compound & theory & remark & result \\
\hline
β-(In$_{x}$Ga$_{1-x}$)$_{2}$O$_{3}$ (x = 0.25)/β-AlGaO$_{3}$ interface, pseudomorphic on β-Ga$_{2}$O$_{3}$(010) & an ML model of a dielectric-dependent hybrid + SOC & this method failed a lab check & conduction band offset of β-AlGaO$_{3}$ with respect to β-In$_{0.5}$Ga$_{1.5}$O$_{3}$ 1.59 eV \\
non-crystalline B$_{13.2}$Hf$_{13.2}$Si$_{10.2}$O$_{57.1}$N$_{6.3}$ & ML-r²SCAN+rVV10 & a learned potential made the glass & Young's modulus of elasticity 85 GPa \\